Surrogate-model predictions for known or invented materials (not calculations)

ML-r2SCAN+D3 run on melt-quenched amorphous GeSeS (atomic ratio Ge:Se:S = 37:18:45) (remark: a learned potential made the glass) finished: formation energy = -0.23 eV/atom
ML-HSE run on tetragonal zinc peroxide (P-42_1m, no. 113) finished: static dielectric constant = 9.3